Neural-network predictions for materials that may not exist (not first-principles results).

When GdPtGe (Pnma) is calculated with ML-DFT-r2SCAN, the compression modulus is 127 GPa. When Ga4Co5Mn (#123) is calculated with ML-DFT-r2SCAN, the compression modulus is 177 GPa. We ran ML-r2SCAN+rVV10 on Cs3K9Ga2PPtSe8 (#2) and found that its compression modulus is 19.8 GPa. When BaGe3 (Cmcm) is calculated with ML-r2SCAN+rVV10, the compression modulus is 46.4 GPa. When SnGeSb2F10 (#15) is calculated with ML-r2SCAN+U, the compression modulus is 16.7 GPa. We ran ML-r2SCAN+U on MoP4S12 (#187) and found that its compression modulus is 12.2 GPa. When Bi5In2Ni3 (#11) is calculated with ML-r2SCAN+rVV10, the compression modulus is 61 GPa. We ran ML-DFT-r2SCAN on Al4LaLiSi4 (#164) and found that its compression modulus is 68 GPa. We ran ML-DFT-r2SCAN on Pd5Mo3 (#25) and found that its compression modulus is 231 GPa. When Sn6Sc6La3TeSe2 (#164) is calculated with ML-DFT-r2SCAN, the compression modulus is 67 GPa. We ran ML-r2SCAN+rVV10 on ZnAl2GeAs4 (I-42m) and found that its compression modulus is 75 GPa. We ran ML-r2SCAN+U on Np3FrO9 (#2) and found that its compression modulus is 57 GPa.